{"formula": "LaCsGa3", "sg": "I4mm", "case": "Ga_Cs–Cs_Ga double antisite, charge: 0", "xc": "ML-DFT (r2SCAN)", "ΔE for site exchange of a nearby atom pair [eV]": 2.89}
{"formula": "Nb2Au2C", "sg": "P-3m1", "case": "Au_Nb–Nb_Au double antisite, charge: 0", "xc": "ML-DFT (r2SCAN)", "ΔE for site exchange of a nearby atom pair [eV]": 3.37}
{"formula": "ordered Al0.875Ga0.125N", "sg": "Cm", "case": "Al_Ga–Ga_Al double antisite, charge: 0", "xc": "ML-DFT (r2SCAN)", "ΔE for site exchange of a nearby atom pair [eV]": -0.17}
{"formula": "ZnInHfO6", "sg": "P-31c", "case": "Zn_In–In_Zn double antisite, charge: 0", "xc": "ML-DFT (r2SCAN)", "ΔE for site exchange of a nearby atom pair [eV]": 0.21}